Calculated results with some random noise added

{"compound": "ferroelectric orthorhombic HfO2", "system": "Sr–Sr complex (Sr_Hf–Sr_Hf)", "method": "approximate HSE06 hybrid DFT", "binding energy of the complex (Sr_Hf (q = -1) + Sr_Hf (q = 0) ⇌ (Sr_Hf-Sr_Hf) (q = -1), energy released on pairing) [eV]": 0.54}
{"compound": "ordered Hf0.5Zr0.5O2", "space_group": "Pc", "system": "vacancy–H complex (v_Hf–H_i), ordered mixed crystal", "method": "approximate HSE06 hybrid DFT", "remark": "the host may rearrange around v_Hf–H_i(0); v_Hf(0) can rearrange into a lower defect; the host may rearrange around v_Hf(0); v_Hf can rearrange into a lower defect", "binding energy of the complex (neutral pair from neutral constituents, energy released on pairing) [eV]": 5.52}